Q: What does ML-r2SCAN shifted to the HSE06 gap give for Hf2Pt2InSb [I-42d, #122]?
A: The refractive index at long wavelengths is 3.91.

Q: What does ML-DFT-r2SCAN give for Mn2CrGe [F-43m]?
A: The states at Fermi level is 0.561 per eV per atom.